At the ML-r2SCAN with HSE06's shift level, amorphous Al-Hf-O-N (cation ratio Al:Hf = 59:41, N/(N+O) = 0.46) (remark: a learned potential made the glass; this method failed a lab check) shows an estimated Tauc gap of 3.84 eV. At the ML-r2SCAN with HSE06's shift level, amorphous yttrium tungsten oxide (W/(Y+W) = 0.19) (remark: a learned potential made the glass; this method failed a lab check) shows an estimated Tauc gap of 4.34 eV. At the ML-r2SCAN with HSE06's shift level, amorphous HfBaAlOx (Hf:Ba:Al = 59:29:12) (remark: a learned potential made the glass; this method failed a lab check) shows an estimated Tauc gap of 5.48 eV. According to ML-r2SCAN with HSE06's shift, amorphous HfLaAlOx (Hf:La:Al = 49:26:25) (remark: a learned potential made the glass; this method failed a lab check) has an estimated Tauc gap of 5.64 eV.